{"compound": "LiO(10-10) on ScAlN2(110) [wurtzite (10-10)], lattice match 2", "method": "ML-r2SCAN+rVV10 with HSE06 band edges", "hole barrier from LiO into ScAlN2 [eV]": -0.96}
{"compound": "GdAlO3(001) on MoSe2(0001)", "method": "ML-r2SCAN+rVV10 with HSE06 band edges", "remark": "4f levels left out", "hole barrier from GdAlO3 into MoSe2 [eV]": -2.02}
{"compound": "ε-GaSe(0001) on BAsO4(100)", "method": "ML-r2SCAN+rVV10 with HSE06 band edges", "hole barrier from GaSe into BAsO4 [eV]": 5.75}
{"compound": "InSb(110) on SnSe2(0001)", "method": "ML-r2SCAN+rVV10 with HSE06 band edges", "hole barrier from InSb into SnSe2 [eV]": 1.09}
{"compound": "PbS(110) on MgPSe3(0001)", "method": "ML-r2SCAN+rVV10 with HSE06 band edges", "hole barrier from PbS into MgPSe3 [eV]": 2.13}
{"compound": "Cu2GeSe3(010) on BaMg2As2(0001)", "method": "ML-r2SCAN+rVV10 with HSE06 band edges", "hole barrier from Cu2GeSe3 into BaMg2As2 [eV]": 0.29}
{"compound": "P2/c GdTaO4(001) on P42/mnm GeO2(101)", "method": "ML-r2SCAN+rVV10 with HSE06 band edges", "remark": "4f levels left out", "hole barrier from GdTaO4 into GeO2 [eV]": -0.39}
{"compound": "Rb3AuO(110) on InAs(110)", "method": "ML-r2SCAN+rVV10 with HSE06 band edges", "hole barrier from Rb3AuO into InAs [eV]": 0.31}
{"compound": "RbF(100) on SnF3(100)", "method": "ML-r2SCAN+rVV10 with HSE06 band edges", "hole barrier from RbF into SnF3 [eV]": -1.96}
{"compound": "InPS4(100) on monoclinic HfZrO4(10-2) [ferroelectric hafnia (210)]", "method": "ML-r2SCAN+rVV10 with HSE06 band edges", "hole barrier from InPS4 into HfZrO4 [eV]": 0.74}
{"compound": "P4/nmm AgLaOS(102) on Pnma Ca2Sn(100)", "method": "ML-r2SCAN+rVV10 with HSE06 band edges", "hole barrier from AgLaOS into Ca2Sn [eV]": -2.21}
{"compound": "K2SO4(010) on orthorhombic perovskite BaTiO3(010)", "method": "ML-r2SCAN+rVV10 with HSE06 band edges", "hole barrier from K2SO4 into BaTiO3 [eV]": -1.39}
{"compound": "RbHoSe2(10-14) on BeO(0001)B, lattice match 2", "method": "ML-r2SCAN+rVV10 with HSE06 band edges", "remark": "4f levels left out", "hole barrier from RbHoSe2 into BeO [eV]": 2.99}
{"compound": "AlInN2(110) [wurtzite (10-10)] on PbO(100)", "method": "ML-r2SCAN+rVV10 with HSE06 band edges", "hole barrier from AlInN2 into PbO [eV]": 0.25}
{"compound": "Ba2In2O5(100) on ZnGa2O4(100)", "method": "ML-r2SCAN+rVV10 with HSE06 band edges", "hole barrier from Ba2In2O5 into ZnGa2O4 [eV]": 2.40}
{"compound": "AlInAs2(100) [zincblende (110)] on Bi2O2Se(103)", "method": "ML-r2SCAN+rVV10 with HSE06 band edges", "hole barrier from AlInAs2 into Bi2O2Se [eV]": 0.80}
{"compound": "ZnWO4(010) on Rb2TeCl6(100)", "method": "ML-r2SCAN+rVV10 with HSE06 band edges", "hole barrier from ZnWO4 into Rb2TeCl6 [eV]": -1.39}
{"compound": "cubic C(100) on Li2PdO2(011)", "method": "ML-r2SCAN+rVV10 with HSE06 band edges", "hole barrier from C into Li2PdO2 [eV]": 0.16}
{"compound": "MgF2(110) on BaWO4(001)", "method": "ML-r2SCAN+rVV10 with HSE06 band edges", "hole barrier from MgF2 into BaWO4 [eV]": -2.13}
{"compound": "AlN(11-20) on GaAs(110)", "method": "ML-r2SCAN+rVV10 with HSE06 band edges", "hole barrier from AlN into GaAs [eV]": -2.34}
{"compound": "R-3m KLuS2(10-14) on P42/mnm SnO2(100), fit 2", "method": "ML-r2SCAN+rVV10 with HSE06 band edges", "hole barrier from KLuS2 into SnO2 [eV]": 2.63}
{"compound": "NaBr(110) on CuInS2(110)", "method": "ML-r2SCAN+rVV10 with HSE06 band edges", "hole barrier from NaBr into CuInS2 [eV]": -2.32}
{"compound": "cubic SrZrO3(110) on ZnGa2O4(110)", "method": "ML-r2SCAN+rVV10 with HSE06 band edges", "hole barrier from SrZrO3 into ZnGa2O4 [eV]": 0.21}
{"compound": "ZrGeO4(112) on AlGaN2(100) [wurtzite (11-20)]", "method": "ML-r2SCAN+rVV10 with HSE06 band edges", "hole barrier from ZrGeO4 into AlGaN2 [eV]": -1.36}